Estimated by a model fitted to DFT

Pa-3 PdAs2(111) deposited on P63/mmc Ti(0001) by surrogate r2SCAN+rVV10 => ideal work of separation 3.87 J/m^2
Pmn21 Cu2HgSiS4(110) deposited on I41/amd TbPO4(100) by surrogate r2SCAN+rVV10 => ideal work of separation 0.36 J/m^2
P-3m1 Ta2C(10-10) deposited on R-3 Mo3Te4(10-11) by surrogate r2SCAN+rVV10 => ideal work of separation 2.49 J/m^2
R-3c InF3(10-14) deposited on I-42d CuGaS2(110) by surrogate r2SCAN+rVV10 => ideal work of separation 1.02 J/m^2
R3m InSe(0001) deposited on P213 RuSi(100) by surrogate r2SCAN+rVV10 => ideal work of separation 0.81 J/m^2
P-62m Pd2Ge(10-10) deposited on Im-3m V(100) by surrogate r2SCAN+rVV10 => ideal work of separation 4.09 J/m^2
I-42d CuPN2(101) on I4/mmm Sr3Ti2O7(001) by surrogate r2SCAN+rVV10 => ideal work of separation 1.5 J/m^2
R-3m Ti5Al2C3(0001) deposited on Pbcn Mo2C(010) by surrogate r2SCAN+rVV10 => ideal work of separation 4.68 J/m^2
P-3m1 Co2AlSi2(0001) deposited on P-31c Ti6O(0001) by surrogate r2SCAN+rVV10 => ideal work of separation 4.43 J/m^2
Fm-3m Cu(100) on P-43m Cu3NbS4(110) by surrogate r2SCAN+rVV10 (remark: this method failed a lab check: work of separation) => ideal work of separation 1.27 J/m^2
I4/mmm In(110) on P4/nmm LaCuOSe(100) by surrogate r2SCAN+rVV10 (remark: this method failed a lab check: work of separation) => ideal work of separation 0.68 J/m^2
P63/mmc Pt2Si3(0001) deposited on P-3m1 Nd2O3(01-11) by surrogate r2SCAN+rVV10 (remark: this method failed a lab check: work of separation) => ideal work of separation 1.82 J/m^2